1. H4UO5 (I4/m, tetragonal), fluorine at the oxygen position (F_O): ML-HSE06 (remark: further charges may be stable) (0/-1) charge transition level above the VBM 3.88 eV
2. Pu2ZrZn3Ga6Ni4 (Pmma, orthorhombic): ML-r²SCAN ΔE_f -0.47 eV atom⁻¹
3. tin bismuth arsenide (Sn3Bi2As6) (R-3m, rhombohedral), arsenic diffusion via vacancies, path: the easiest: ML-r2SCAN+rVV10 on a learned potential's paths migration barrier 0.83 eV
4. SrIn2Si2 (I4/mmm), (001) surface: ML-r²SCAN γ_surf 0.61 J/m2
5. melt-quenched amorphous magnesium silicon oxide (Si/(Mg+Si) = 0.45): ML-r²SCAN (remark: a learned potential made the glass) energy of formation -2.93 eV atom⁻¹
6. hexagonal PtSb (10-10) contact to tetragonal TeO2 (110): ML-r2SCAN+rVV10 with HSE06 band edges (remark: this method failed a lab check) φ_Bn 2.14 eV
7. indium holmium oxide (InHoO4) (Imma, orthorhombic): ML-HSE06 optical permittivity ε_opt 3.63
8. intermetallic V2Ni6Ru (C2/m, monoclinic): ML-r²SCAN plasma energy ħω_p 2.99 eV